Predictions of a model fitted to DFT (not first-principles results).

Ta₂C(01-11)/HfS₂(0001) by ML-r²SCAN+rVV10 (remark: this method failed a lab check) → work of separation (WoS) 1.26 J/m^2
BaS₃(100)/InSe(0001) (P6₃/mmc) by ML-r²SCAN+rVV10 (remark: this method failed a lab check) → work of separation (WoS) 0.26 J/m^2
Fm-3m ZrB12(111) on Fm-3m Na2S(111) by ML-r²SCAN+rVV10 (remark: this method failed a lab check) → work of separation (WoS) 0.64 J/m^2
P21/m Ta2Se3(10-1) on R3m MoS2(0001) by ML-r²SCAN+rVV10 (remark: this method failed a lab check) → work of separation (WoS) 0.30 J/m^2